Estimates for ideal, clean interfaces

ML-r2SCAN+rVV10 run on TiAlN2 (001) (P4/mmm) [rock salt (100)] grown on ZrIr3 (111) (Pm-3m) finished: work of separation per unit area = 3.6 J/m²
ML-r2SCAN+rVV10 run on SiO2 (001) (P4_12_12) grown on InF3 (10-14) (R-3c) finished: work of separation per unit area = 2.4 J/m²